# Neural-network predictions for real and hypothetical materials

ScGe3N5 (Pbca, orthorhombic) was studied in ML-r²SCAN, where its C13 equals 101 GPa.

Within ML-r²SCAN, ZrTaSi3S (Cmcm, orthorhombic) is found to have a C13 of 77 GPa.

Within ML-r²SCAN+U, PdRhSbO6 (P42nm, tetragonal) is found to have a C13 of 166 GPa.

Within ML-r²SCAN+rVV10, CuS6F2 (P-1) is found to have a C13 of 12 GPa.

Within ML-r²SCAN, La3NiMg3Si2 (P-62m, hexagonal) is found to have a C13 of 49 GPa.

Ir2AuSn4 (R-3m) was studied in ML-r²SCAN, where its C13 equals 86 GPa.

CaHfMg17 (R3m) was studied in ML-r²SCAN, where its C13 equals 18 GPa.

Within ML-r²SCAN, AgYN2O7 (P21) is found to have a C13 of 28 GPa.

Within ML-r²SCAN+U, RbMnPO4 (P-1, triclinic) is found to have a C13 of 23 GPa.

Within ML-r²SCAN, Zr3Ta2C2 (P-31m, trigonal) is found to have a C13 of 98 GPa.

Within ML-r²SCAN, AcGe (Cmcm, orthorhombic) is found to have a C13 of 40 GPa.

Within ML-r²SCAN, La5S7 (C2/m, monoclinic) is found to have a C13 of 49 GPa.

Within ML-r²SCAN, Ca2LaVO6 (Cmc21, orthorhombic) is found to have a C13 of 61 GPa.

Ge10H8AgN3O2 (P2/c, monoclinic) was studied in ML-r²SCAN+rVV10, where its C13 equals 15 GPa.

TlMn(CO3)2 (P-1, triclinic) was studied in ML-r²SCAN+U and HSE06, where its C13 equals 35 GPa.

Within ML-r²SCAN+rVV10, Pb3O2Br2 (Pnma) is found to have a C13 of 15 GPa.

Within ML-r²SCAN, Ba7Ta16TcO48 (Cm, monoclinic) is found to have a C13 of 72 GPa.

Ti4Pt5Cu (P4/mmm, tetragonal) was studied in ML-r²SCAN, where its C13 equals 158 GPa.

Within ML-r²SCAN, Zn3Th2Cu4 (P4/mnc, tetragonal) is found to have a C13 of 82 GPa.

Within ML-r²SCAN, Ba6AcS4 (Cmcm, orthorhombic) is found to have a C13 of 18 GPa.

Sr3Al2P4 (P4/nmm) was studied in ML-r²SCAN+rVV10, where its C13 equals 32 GPa.

Within ML-r²SCAN, Sc3Pt4Al (P4/mmm, tetragonal) is found to have a C13 of 142 GPa.

Co3Ir2Ga8 (Pmmm) was studied in ML-r²SCAN, where its C13 equals 102 GPa.

Ru8C3OHf4 (R-3m, rhombohedral) was studied in ML-r²SCAN, where its C13 equals 177 GPa.